ML estimates

## SrCo6Ge6 [P6/mmm], (10-10) surface
ML-r2SCAN results
surface energy σ: 1.23 J m-2

## TeSe2 [C2], (310) surface
ML-r2SCAN+rVV10 results
surface energy σ: 0.26 J m-2

## tetragonal AgCu₄At₅(211) surface [I-4]
ML-r2SCAN results
surface energy σ: 0.08 J m-2

## cubic NaSbSe₂(110) surface [Fd-3m]
ML-r2SCAN+rVV10 results
surface energy σ: 0.42 J m-2

## triclinic Mn₄In₁₁(1-20) surface [P-1]
ML-r2SCAN results
surface energy σ: 0.66 J m-2

## monoclinic Ag₈Au₃(100) surface [C2/m]
ML-PBEsol results
surface energy σ: 1.13 J m-2

## YTiNbSn4Pd16 [P4/mmm], (103) surface
ML-r2SCAN results
surface energy σ: 1.43 J m-2

## rhombohedral Nb₂B₂C(20-25) surface [R-3m]
ML-r2SCAN results
surface energy σ: 2.27 J m-2

## triclinic Ca₇La₅Os₄O₂₄(01-1) surface [P1]
ML-r2SCAN results
surface energy σ: 1.20 J m-2

## monoclinic Pu₂Hf₃PbO₁₂(001) surface [P2₁]
ML-r2SCAN results
surface energy σ: 0.92 J m-2

## GdHfSbO6 [P312], (2-1-12) surface
ML-r2SCAN results
surface energy σ: 1.26 J m-2

## monoclinic ordered Zr₂Ge₀.₅Sn₀.₅O₆(001) surface [P2₁]
ML-r2SCAN results
surface energy σ: 1.33 J m-2

## tetragonal Ag₄TeS₄(100) surface [I4/m]
ML-r2SCAN results
surface energy σ: 0.25 J m-2

## monoclinic Rb₂Na₆Hf₃ReO₁₃(010) surface [C2]
ML-r2SCAN+rVV10 results
surface energy σ: 0.80 J m-2

## monoclinic YHf₅O₆(10-1) surface [C2/m]
ML-r2SCAN results
surface energy σ: 1.29 J m-2

## tetragonal Sc₂Zn₇GaP₃(103) surface [I-4m2]
ML-r2SCAN results
surface energy σ: 0.80 J m-2